Output of a DFT surrogate for real and hypothetical materials.

| Compound | Symmetry | Theory | Result |
|---|---|---|---|
| HfNi2Ga on ZnS(001) | - | ML-r2SCAN | interface energy 0.17 J/m² |
| Al1 Cu1 O5 Sr3 | P3m1 | ML-r2SCAN | shear modulus 42.2 GPa |